Estimates, from a fitted model

Columns: ML-estimated compression modulus [GPa]; ML-estimated formation energy [eV atom⁻¹]
In<sub>5</sub>S<sub>12</sub>Y<sub>3</sub> = 70 -1.34
SrMgSn2O6 = 156 -2.51
CN<sub>2</sub> = 86 0.44
Cs0.9Li0.1O1.87 = 18.6 -1.02
Mn0.9Mo0.1O2 = 165 -1.88
CoH2TeO5 = 79 -1.20
Zr<sub>3</sub>P<sub>2</sub> = 142 -1.38
YBS<sub>3</sub> = 65 -1.46
Mo<sub>3</sub>B<sub>9</sub>Te<sub>22</sub> = 23.1 -0.02
LiBrO3 = 30.4 -0.74
Pd2GeBi = 108 -0.39
Ga<sub>0.07</sub>LaMn<sub>0.93</sub>O<sub>3</sub> = 133 -2.97
CeSi<sub>5</sub>Ir = 127 -0.62
ScSb<sub>2</sub> [Fd-3m] = 66 -0.70
CRh [Pnma] = 245 0.14
Zr<sub>2</sub>TeC = 143 -1.14